MnZnFe₂Cu₄Pd₄ (space group Cmm2); ML-DFT (r2SCAN); direction-averaged coefficient of linear thermal expansion (CLTE) at 300 K: 14.0 10⁻⁶/K